Machine-learning estimates, not calculations

| Compound | Symmetry | System | Method | Remark | Result |
|---|---|---|---|---|---|
| cubic yttrium sesquioxide | Ia-3 | complex of a strontium dopant on an yttrium site and a germanium dopant on an yttrium site (Sr_Y–Ge_Y) | ML-predicted HSE06 | shallow levels aren't counted | (-2/-3) level relative to the valence band maximum 5.43 eV |
| bixbyite scandium sesquioxide | - | complex of a sodium interstitial and a zirconium dopant on a scandium site (Na_i–Zr_Sc) | ML-predicted HSE06 | shallow levels aren't counted | (0/-1) level relative to the valence band maximum 5.66 eV |
| monoclinic hafnium(IV) oxide | P2_1/c | complex of a vacant hafnium site and a lutetium dopant on a hafnium site (Vac_Hf–Lu_Hf) | ML-predicted HSE06 | shallow levels aren't counted | (0/-1) level relative to the valence band maximum 1.1 eV |
| gallium arsenide | - | defect pair of a bromine dopant on an arsenic site and a vacant arsenic site | ML-HSE06 | shallow levels aren't counted | (+1/-1) level relative to the valence band maximum 1.18 eV |
| rutile tin(IV) oxide | - | complex of a vacant oxygen site and a tellurium dopant on an oxygen site (Vac_O–Te_O) | ML-predicted HSE06 | shallow levels aren't counted | (+2/0) level relative to the valence band maximum 2.54 eV |
| wurtzite gallium mononitride | P6_3mc | complex of a cobalt interstitial and a phosphorus dopant on a nitrogen site (Co_i–P_N) | estimated HSE06 | shallow levels aren't counted | (+3/+2) level relative to the valence band maximum 0.33 eV |
| diamond (carbon) | - | complex of tellurium at a substitutional site and chlorine at a substitutional site (Te_C–Cl_C) | ML-estimated HSE06 | shallow levels aren't counted | (+4/+3) level relative to the valence band maximum 0.17 eV |
| β-gallium sesquioxide | C2/m | complex of an antimony dopant on a gallium site and a nitrogen dopant on an oxygen site (Sb_Ga–N_O) | estimated HSE06 | shallow levels aren't counted | (+1/-1) level relative to the valence band maximum 4.04 eV |
| 4H-carborundum | - | complex of a fluorine dopant on a silicon site and a fluorine dopant on a silicon site (F_Si–F_Si) | ML-HSE06 | shallow levels aren't counted | (+2/+1) level relative to the valence band maximum 1.35 eV |
| cubic indium monophosphide | F-43m | complex of a tungsten dopant on an indium site and a tin dopant on an indium site (W_In–Sn_In) | surrogate HSE06 | shallow levels aren't counted | (+3/+2) level relative to the valence band maximum 0.37 eV |
| HfZrO4 | Pc | Be on Zr's site next to C on O's site, an ordered alloy | ML-HSE06 | shallow levels aren't counted | (+2/0) level relative to the valence band maximum 3.62 eV |
| zircon-type hafnium(IV) silicate | - | complex of a vacant oxygen site and a lanthanum dopant on a hafnium site (Vac_O–La_Hf) | ML-estimated HSE06 | shallow levels aren't counted | (+2/+1) level relative to the valence band maximum 0 eV |